Surrogate-model predictions

## P6_3/mmc Hf (10-11) deposited on P-6m2 WC (10-10)
estimated r2SCAN+rVV10 results
work of interfacial separation: 5.37 J/m^2

## I4/mmm TaNi2(110) on P63/mmc Mg(0001)
estimated r2SCAN+rVV10 results
work of interfacial separation: 2.7 J/m^2

## Ca (001)/Ta-terminated Ta2N (0001) interface
estimated r2SCAN+rVV10 results
remark: this method has passed no lab check, and failed one on pairs that react
work of separation (WoS): 2.35 J/m^2

## P6_222 TaGe2 (0001) deposited on I4_1/amd Sn (101)
estimated r2SCAN+rVV10 results
work of interfacial separation: 1.76 J/m^2

## P6_3/mmc Co (10-10) deposited on Pnma Sr2Sn (001)
estimated r2SCAN+rVV10 results
remark: this method failed a lab check: work of separation
work of interfacial separation: 1.97 J/m^2

## P-6m2 WC (10-10) deposited on Fdd2 Sr3P4 (110)
estimated r2SCAN+rVV10 results
remark: this method failed a lab check: work of separation
work of interfacial separation: 1.88 J/m^2

## P6_3/mmc Dy (0001) deposited on P-3m1 CaMg2N2 (0001)
estimated r2SCAN+rVV10 results
remark: this method failed a lab check: work of separation
work of interfacial separation: 1.71 J/m^2

## Fm-3m K2Se (110) deposited on P6/mmm Li3N (10-10)
estimated r2SCAN+rVV10 results
work of interfacial separation: 0.36 J/m^2

## Cmcm FeAl6(001) on I4/m Ti5Se4(100)
estimated r2SCAN+rVV10 results
work of interfacial separation: 1.26 J/m^2

## I-4 Zr3Te (110) deposited on P4/mmm TiAl (001)
estimated r2SCAN+rVV10 results
work of interfacial separation: 4.01 J/m^2

## P6_3/mmc Lu (0001) deposited on P4_2/mnm CrO2 (100)
estimated r2SCAN+rVV10 results
work of interfacial separation: 4.34 J/m^2

## Cmcm SrSn(010) on Pnma NiGe(001)
estimated r2SCAN+rVV10 results
work of interfacial separation: 1.55 J/m^2